Surrogate-model predictions

Q: What does ML-predicted hybrid DFT (HSE06) give for the Te–Cr complex (Te_O–Cr_i) in m-zirconia?
A: The binding energy of the complex (Te_O²⁺ + Cr_i³⁺ ⇌ (Te_O-Cr_i)⁵⁺, energy cost of separating the pair) is -0.59 eV.

Task: estimate the ML-predicted hybrid DFT (HSE06) result for the Nb–H complex (Nb_Al–H_i) in w-aluminum nitride.
Answer: binding energy of the complex (Nb_Al²⁺ + H_i⁻ ⇌ (Nb_Al-H_i)⁺, energy cost of separating the pair) 2.27 eV

Q: What does ML-predicted hybrid DFT (HSE06) give for the Li–N complex (Li_Hf–N_O) in m-hafnium oxide?
A: The binding energy of the complex (Li_Hf⁻ + N_O²⁺ ⇌ (Li_Hf-N_O)⁺, energy cost of separating the pair) is 3.67 eV.

Task: estimate the ML-hybrid DFT (HSE06) result for Al on Si's site next to Pd on Si's site in 4H-SiC (P63mc).
Answer: binding energy of the complex (neutral pair from neutral constituents, energy cost of separating the pair) 0.6 eV